Neither calculated nor measured, every value below is a machine-learned model's estimate of what the named method would find. Some random noise has been added.

According to surrogate r2SCAN, the energy of segregation (dopant at the optimal interface site minus dopant in the semiconductor) for a single Ag interstitial at the buried interface of amorphous TiO2-covered Si(001) (remark: an idealized interface; a learned potential made the glass) equals -1.1 eV.
Method: surrogate HSE06; property: binding energy (energy released when two neutral defects form a neutral pair); structure: the Ti interstitial with an extra Ag atom between lattice sites as its nearest neighbour in GaN (P63mc); value: about 1.4 eV.
For the interfacial dopant segregation energy of an interstitial Na atom in the interfacial region of CoSi (FeSi type)/Si(110) (remark: an idealized interface), surrogate r2SCAN yields -2.3 eV.
According to surrogate r2SCAN, the segregation energy (minimum dopant energy over interface sites minus its energy within the semiconductor) for amorphous Y0.6B0.4O1.5 on Si(001) with a single Na interstitial at the interface (remark: an idealized interface; a learned potential made the glass) equals -2.4 eV.
For an overlayer of Ca(001) on Hf-ended aluminium diboride-type HfB2(0001) with S at 8.6 atoms per nm² at the buried interface (remark: not checked against measurements), the surrogate r2SCAN work of separation is 1.8 J/m2.
In surrogate HSE06, the binding energy (drop in energy from two distant neutral defects to one neutral pair) associated with a pair of adjacent defects in germanium comprising the O-on-Ge substitution and Sb on a host lattice site is about 1.4 eV.
With the surrogate HSE06 functional, the binding energy for the Cu_Si substitutional defect and one Au atom in an interstitial position side by side in ZrSiO4 (I41/amd) (remark: all defects neutral) works out to 2.35 eV.
Based on surrogate r2SCAN, the impurity-modified work of separation for a layer of NiAl(110) on a substrate of BeAl2O4(100) (olivine structure) with 3.1 Cr atoms per square nanometre sandwiched between them (remark: not checked against measurements) is estimated at 1.9 J/m2.
The surrogate r2SCAN value of the relaxed separation work for the Ti(0001)/CaF2(111) (fluorite structure) stack with a sheet density of 1.2e15 C atoms per cm² between the layers (remark: not checked against measurements) is about 1.0 J/m².
The segregation energy (best interface site versus semiconductor bulk, negative values favour pile-up) obtained with surrogate r2SCAN for Mg on a host lattice site at the plane of contact between ScP and Si(001) (remark: an idealized interface) is -2.8 eV.
[surrogate r2SCAN] The relaxed work of separation (cost per unit area of detaching the film, with the impurity on the more favourable face) for Pb(001)/B-ended aluminium diboride-type NbB2(0001) with 1.4e15 atoms/cm² of Cl between film and substrate (remark: not checked against measurements) is about 0.1 J/m2.
Question: For interstitial Fe and a substitutional Ru atom on neighbouring sites in silicon, what is the pair binding strength (energy by which the neutral pair lies below its separate neutral constituents) in surrogate HSE06? Answer: 1.6 eV.
For a single Fe atom replacing Sc and an extra Li atom between lattice sites on neighbouring sites in Sc2O3, the surrogate HSE06 complex binding energy (sum of the two neutral formation energies minus that of the neutral pair) is about 1.2 eV.
The solute segregation energy (energy with the dopant at its preferred interface site less that with it in the semiconductor) for the YSb/Ge(001) interface with interstitial Nb (remark: an idealized interface), according to surrogate r2SCAN, is -1.71 eV.
For the segregation energy (energy change on moving the dopant from inside the semiconductor to its most stable interface site) of Mg occupying one Si site sitting between the RuO2 (rutile type) film and the Si(110) surface (remark: an idealized interface), surrogate r2SCAN yields -2.8 eV.
